single-layer BiOBr in contact with Al(110) / ML-r2SCAN+rVV10 with HSE06 band edges (remark: this method failed a lab check) / electron barrier -0.51 eV
single-layer HfSe2 in contact with Ir(111) / ML-r2SCAN+rVV10 with HSE06 band edges (remark: this method failed a lab check) / electron barrier 0.43 eV
monolayer MoTe2 on Sb(01-12) / ML-r2SCAN+rVV10 with HSE06 band edges (remark: this method failed a lab check) / electron barrier 0.53 eV
single-layer phosphorene in contact with Cu(111) / ML-r2SCAN+rVV10 with HSE06 band edges (remark: this method failed a lab check) / electron barrier 0.46 eV
single-layer PtSe2 in contact with NbS2 / ML-r2SCAN+rVV10 with HSE06 band edges (remark: this method failed a lab check) / electron barrier 1.56 eV
single-layer BiOBr in contact with IrO2(110) / ML-r2SCAN+rVV10 with HSE06 band edges (remark: this method failed a lab check) / electron barrier 0.07 eV
monolayer GaTe on Pd(100) / ML-r2SCAN+rVV10 with HSE06 band edges (remark: this method failed a lab check) / electron barrier 0.98 eV
monolayer SnSe on NbN(100) / ML-r2SCAN+rVV10 with HSE06 band edges (remark: this method failed a lab check) / electron barrier 0.33 eV